Estimated by a model fitted to DFT

According to ML-predicted DFT-HSE06, interstitial Cl next to interstitial Ni in monoclinic ZrO2 (P21/c) (remark: shallow levels aren't counted) has a transition level above valence band (-1/-2) of 5.17 eV.
At the ML-predicted DFT-HSE06 level, B on Mg's site next to Re on Mg's site in MgO (Fm-3m) (remark: shallow levels aren't counted) shows a transition level above valence band (+2/+1) of 4.37 eV.
At the ML-DFT-HSE06 level, a boron–chromium defect pair (B_{Si}–Cr_{i}) in quartz (silica) (P3221) (remark: shallow levels aren't counted) shows a transition level above valence band (+1/0) of 4.25 eV.
According to ML-estimated DFT-HSE06, Ag on La's site next to Zr on La's site in hexagonal La2O3 (P-3m1) (remark: shallow levels aren't counted) has a transition level above valence band (+2/+1) of 0.25 eV.